Estimated by a model fitted to DFT

Compound & Space group & Case & Functional & Remark & Result \\
\hline
monoclinic HfO2 & P21/c & Na on Hf's site next to interstitial Mn & estimated HSE06 & shallow levels aren't counted & transition level for +3/+2 relative to the VBM 0.79 eV \\
4H-SiC & - & B_C-Fe_Si pair & ML-HSE06 & - & pair binding energy at total charge 0 1.33 eV \\